ML-r²SCAN predicts that monoclinic As4LaPaSr2 (P2/m, no. 10) has a highest polar LO phonon frequency of 208 cm-1.

ML-r2SCAN+U and HSE06 gives monoclinic F5RaZn (C2/c, no. 15) a highest polar LO phonon frequency of 568 cm-1.